Predictions of a model fitted to DFT:

With ML-HSEsol, we obtain for Mg<sub>2</sub>Hg<sub>3</sub>Ge<sub>4</sub>Se<sub>6</sub> (P3c1, trigonal) (remark: without LO-TO splitting) a highest Γ-point phonon frequency of 323 cm^-1.

Calculations on Ba<sub>3</sub>C<sub>4</sub>N<sub>2</sub> (P2<sub>1</sub>/c, monoclinic) with ML-r2SCAN yield a hole effective mass of 3.4 m0.

With ML-r2SCAN, we obtain for the interface between MoRe and amorphous Al<sub>2</sub>O<sub>3</sub> (remark: a learned potential made the glass; this method failed a lab check) a gate electrode EWF of 4.03 eV.

With ML-r2SCAN+rVV10, we obtain for bilayer CoPS<sub>3</sub> (remark: this method failed a lab check) an ideal work of separation of 0.294 J m-2.

Calculations on Sr<sub>3</sub>GeF (P2<sub>1</sub>/c, monoclinic) with ML-r2SCAN yield an electron band mass of 0.41 m0.

Calculations on the Sc-Fe-Cu compound Sc<sub>3</sub>Fe<sub>2</sub>Cu (P4/mmm, tetragonal) with ML-r2SCAN yield a Drude plasma energy ħΩ_p of 4.12 eV.

Calculations on Cs3CuGe3WS20 (P-1) with ML-r2SCAN yield an ε<sub>∞</sub> of 4.70.

Calculations on the sodium thallium gallium fluoride Na<sub>2</sub>TlGa<sub>3</sub>F<sub>12</sub> (R-3m, rhombohedral) with ML-r2SCAN yield a hole effective mass of 10.4 m0.

Calculations on K<sub>2</sub>CrCl<sub>3</sub>F (Immm, orthorhombic) with ML-HSE06 yield a predicted E<sub>g</sub> of 2.78 eV.

With ML-r2SCAN, we obtain for Zr3Ni12Cu (Im-3m) a rigidity modulus of 85 GPa.

Calculations on the KMgF<sub>3</sub> (110)/CuAu (101) interface with ML-r2SCAN+rVV10 with HSE06 band edges yield an n-SBH of 3.86 eV.

Calculations on the zirconium technetium molybdenum oxide Zr<sub>2</sub>TcMo<sub>4</sub>O<sub>18</sub> (P-1, triclinic) with ML-r2SCAN yield a static ε<sub>r</sub> of 11.7.

Calculations on Rb<sub>2</sub>K<sub>5</sub>O<sub>2</sub>I<sub>3</sub> (I4/mmm, tetragonal) with ML-r2SCAN+rVV10 yield a hole effective mass of 1.99 m0.

With ML-r2SCAN+rVV10, we obtain for the (0001) facet of titanium niobium thallium carbide Ti<sub>3</sub>NbTl<sub>2</sub>C<sub>2</sub> (P3m1, trigonal) a surface energy of 1.89 J m-2.

With ML-r2SCAN, we obtain for CuSbS2 (Cc) an isotopically pure average lattice thermal conductivity at room temperature (r2SCAN, BTE) of 1.99 W/mK.

With ML-r2SCAN+rVV10 with HSE06 band edges, we obtain for CuAu(101) on SrO-ended SrTiO3(001) (cubic perovskite structure) an n-SBH of 1.51 eV.